Surrogate-model predictions

{"formula": "tetragonal yttrium tetraboride (100)/fcc silver(110) junction", "xc": "estimated r2SCAN+rVV10", "work of separation [J/m²]": 2.33}
{"formula": "CsCl-type thallium chloride (110)/zinc-blende aluminum antimonide (110) junction", "xc": "estimated r2SCAN+rVV10", "work of separation [J/m²]": 0.38}
{"formula": "zinc-blende aluminum antimonide (110)/cubic hafnium oxide (110) junction", "xc": "estimated r2SCAN+rVV10", "work of separation [J/m²]": 1.32}
{"formula": "tetragonal Hf5Te4(100)/fcc gold(111) junction", "xc": "estimated r2SCAN+rVV10", "work of separation [J/m²]": 1.51}